Estimated by a model fitted to DFT

crystal & symmetry & case & method & remark & result \\
\hline
monoclinic HfO2 & P21/c & 1NN complex of substitutional Ti on the Hf site with the Mo_Hf substitutional defect & ML-HSE06 & shallow levels aren't counted & ε(-2/-3) − E_V 5.52 eV \\
alpha-Al2O3 & - & Li_Al-Si_O complex & ML-predicted HSE06 & - & fixed-charge binding energy (q = +6) 4.8 eV \\
SiC & F-43m & Mg_int [+2], 3C & ML-predicted HSE06 & - & kinetic barrier to long-range diffusion 2.46 eV \\
silicon & - & single Ti atom replacing Si in the first coordination shell of one N atom in an interstitial position & surrogate HSE06 & shallow levels aren't counted & transition level below conduction band (0/-1) 0.33 eV \\